Estimated by a model fitted to DFT

1. Hf3AlN (021) grown on Fe (110): surrogate r2SCAN+rVV10 work of separation 4.4 J/m²
2. NbGe2 (10-10) grown on bcc W (110): surrogate r2SCAN+rVV10 work of separation 4 J/m²
3. YB6 (111) grown on Pt3Ge (101): surrogate r2SCAN+rVV10 work of separation 3.4 J/m²
4. Cd(0001) on Sc-ended ScB2(11−21) (aluminium diboride structure): surrogate r2SCAN+rVV10 (remark: this method has passed no lab check, and failed one on pairs that react) work of separation 1.6 J/m²
5. Pt2Ge3 (100) grown on Cs (110): surrogate r2SCAN+rVV10 work of separation 1.1 J/m²
6. IrGe4 (0001) grown on MnPd (110): surrogate r2SCAN+rVV10 work of separation 2.7 J/m²
7. Mg2Si (111) grown on GaAs (111)A: surrogate r2SCAN+rVV10 work of separation 1.1 J/m²
8. Ti4O5 (001) grown on HgCdTe2 (001) [zincblende (100)]: surrogate r2SCAN+rVV10 (remark: this method failed a lab check: work of separation) work of separation 0.9 J/m²
9. Po (100) grown on HfIr3 (111): surrogate r2SCAN+rVV10 work of separation 2.2 J/m²
10. NiB (111) grown on Ag2F (01-11): surrogate r2SCAN+rVV10 work of separation 1.8 J/m²
11. VP (10-10) grown on Ca3PN (110): surrogate r2SCAN+rVV10 (remark: this method failed a lab check: work of separation) work of separation 0.9 J/m²
12. KI (100) grown on InSe (0001) [P-6m2]: surrogate r2SCAN+rVV10 work of separation 0.2 J/m²